Machine-learning estimates for known or invented materials:

SnAuRh<sub>2</sub>Sc<sub>4</sub> [R-3m] by ML-r2SCAN => plasma energy 4.1 eV
TiLuN [P3m1], neutral N vacancy, N-rich by ML-r2SCAN => formation energy 4.6 eV
Tl<sub>3</sub>Rb<sub>2</sub>KO<sub>6</sub> [Pma2] by ML-r2SCAN => bulk modulus 62 GPa
FeB4 on Ga2AsP(001) by ML-r2SCAN with HSE06 band edges (remark: this method failed a lab check) => Schottky barrier Φ<sub>n</sub> 1.0 eV
P63/mmc Ru(10-10) on F-43m GaP(110) by ML-r2SCAN+rVV10 with HSE06 band edges (remark: this method failed a lab check) => Schottky barrier Φ<sub>n</sub> 1.1 eV
TiTc(110) on a tantalum carbide (100) substrate by ML-r2SCAN+rVV10 (remark: this method failed a lab check) => separation work 4.0 J/m2
AlMgLa<sub>3</sub>S<sub>7</sub> [R-3] by ML-HSE06 => estimated energy band gap 3.1 eV
YPSe3 [P3m1] by ML-r2SCAN+rVV10 (remark: without LO-TO splitting) => ω<sub>max</sub>(Γ) 406 cm⁻¹
amorphous Ge35As23S42 by ML-r2SCAN (remark: a learned potential made the glass) => ε<sub>s</sub> 13
ordered GaSb<sub>0.25</sub>As<sub>0.25</sub>P<sub>0.5</sub> [Pc], silicon substituting for phosphorus by ML-HSE06 (remark: further charges may be stable) => (+1/0) defect level above the top of the valence band 0.0 eV
1L-α-In<sub>2</sub>Se<sub>3</sub> (octahedral indium down) on a palladium ditelluride electrode by ML-r2SCAN+rVV10 => unrelaxed W<sub>sep</sub> 0.3 J/m2
non-crystalline 49ZrO<sub>2</sub>·29MgO·22HfO<sub>2</sub> by ML-r2SCAN+rVV10 (remark: a learned potential made the glass) => formation energy E<sub>f</sub> -3.5 eV per atom
Y5Hf5Sb4N6 [P21/m] by ML-r2SCAN, quasi-harmonic to first order => r²SCAN orientation-averaged coefficient of linear thermal expansion at 300 K 8 10⁻⁶/K
GaBaKF<sub>6</sub> [P2<sub>1</sub>/c] by ML-r2SCAN => effective mass of holes 24 mₑ
HfSe2 [P-3m1], interstitial Li by ML-HSE06 (remark: further charges may be stable) => (+1/0) defect level above the top of the valence band 1.2 eV
MoHgBa<sub>2</sub>O<sub>6</sub> [I4/m] by ML-r2SCANh => static k value 49
(101) Cu<sub>6</sub>Pd<sub>6</sub>Ca surface [Immm] by ML-r2SCAN => surface energy γ 1.5 J/m2
In<sub>6</sub>Ag<sub>2</sub>Sr [P4/mmm] by ML-r2SCAN => rigidity modulus 13 GPa
NbRhO<sub>4</sub> [Pnc2], at a temperature of 300 K by ML-r2SCAN => κ<sub>lat</sub> without phonon-isotope scattering 14 W/(m K)
(011) MgBa<sub>4</sub>Ge<sub>2</sub>N<sub>6</sub> surface [Fddd] by ML-r2SCAN+rVV10 => IP 2.3 eV
non-crystalline Si<sub>0.62</sub>Al<sub>0.26</sub>La<sub>0.12</sub>O<sub>1.021</sub>N<sub>0.526</sub> by an ML model of a learned potential => specific mass 3.3 g/cm3
potassium praseodymium ruthenium oxide (KPr2RuO6) [P21/c], (100) facet, from the bulk band edges by ML-r2SCAN (remark: 4f levels left out) => IP 3.0 eV
non-crystalline Ge<sub>16</sub>As<sub>24</sub>Se<sub>60</sub> by ML-r2SCAN+rVV10 (remark: a learned potential made the glass) => modulus of elasticity 15 GPa
gold [Fm-3m], dilute Cr solute by ML-r2SCAN => solution energy E<sub>sol</sub> (elemental solute reference) -0.3 eV
MoCaSrTe<sub>4</sub> [P3] by ML-r2SCAN, from the Fermi surface => mean intraband plasma frequency 0.8 eV
Rh<sub>2</sub>NbGd [P4/mmm] by ML-r2SCAN => bulk modulus 148 GPa
a-Ni<sub>39</sub>Co<sub>37</sub>W<sub>24</sub> by ML-r2SCAN (remark: a learned potential made the glass) => formation energy E<sub>f</sub> 0.2 eV per atom
Rb3Li2HfH3Se6 [C222] by ML-r2SCAN+rVV10 => effective mass of holes 1.5 mₑ
La<sub>0.5</sub>Y<sub>0.5</sub>Al<sub>0.5</sub>In<sub>0.5</sub>O<sub>3</sub>/PbHf<sub>x</sub>Ti<sub>1−x</sub>O<sub>3</sub> (x = 0.25), coherently strained to (001)-oriented CaTiO<sub>3</sub> by an ML model of a dielectric-dependent hybrid + SOC (remark: this method failed a lab check) => CBO (PbHf<sub>0.25</sub>Ti<sub>0.75</sub>O<sub>3</sub> relative to La<sub>0.5</sub>Y<sub>0.5</sub>Al<sub>0.5</sub>In<sub>0.5</sub>O<sub>3</sub>) -2.8 eV
vanadium(110) on a vanadium carbide (001) substrate by ML-r2SCAN+rVV10 (remark: this method failed a lab check) => ideal work of separation (W<sub>sep</sub>) 4.5 J/m2
NbPaSe<sub>4</sub> [P2/m] by ML-vdW-DF3-opt2 => formation energy -1.1 eV per atom
film of crystalline NbYC<sub>2</sub> on a-Al<sub>2</sub>O<sub>3</sub> by ML-r2SCAN (remark: a learned potential made the glass; this method failed a lab check) => eWF 3.7 eV